Estimates, from a fitted model

Columns: ML-estimated rigidity [GPa]; ML-estimated thermal conductivity k [W/(m K)]; ML-estimated Young modulus [GPa]; ML-estimated incompressibility [GPa]
AlCr2N = 103 12 249 155
C6Cr2Si5Ta4Yb = 125 9 304 194
F5KSn = 15.8 2.2 39.1 24.5
Gd2Mg3P7Pd9 = 49.0 15 130 124
Dy6Ga7HO23Sr3 = 59 2.3 152 138
Bi3K9MoPZr = 9.2 0.74 23.0 17.7
Be2P4SiSn = 59 21 143 91
YMn0.92Fe0.08O3 = 70 3.2 180 170
AlBrO = 27.1 5.6 66 36.7
LaGa2Cr4Ge2C2 = 76 4.5 189 126
FeWZr = 70 15 190 185
ordered Al0.6Ga0.4 = 28.8 100 77 70
Hg3SbClO4 = 15.3 0.9 41.3 53
KN8 [P6_222] = 9.9 2.4 25.1 18.6
Ca2Cu3PdZr4 = 26.7 18 73 79
AgCdInSe3 = 13.9 0.8 38.6 47.2
CO4 = 6.2 3.1 15.3 7.8
Nd2SrAl2Te7 = 19.3 0.56 47.9 35.8
C2GeZr3 [P6_3/mmc] = 116 27 281 177
Li12Te3N8 = 35.1 3.8 86 50
Ca2.99Mg0.01Ga0.04Fe1.96Si3O12 = 89 7.4 220 156
CoB1.8Au0.2F8 = 14.5 2.2 34.0 17.0
FeSb [F-43m] = 55 5.6 140 84
Ta0.92As0.5P0.5 = 110 11 274 208
NaAlSe1.62P0.38O7 = 37.8 2.3 92 54
B2O7Sb2Sr [I4/mmm] = 30.0 1.7 76 56
Fe5V = 82 19 213 153
FeO4Y2 = 55 3.6 146 142
Cr0.94Fe0.06 [Im-3m] = 117 21 284 171
Cd2GeP4Sn = 33.9 6.2 87 72
Ta4Mn4Sn7 = 62 5.2 157 105
FeMoTe = 34.6 6.3 91 67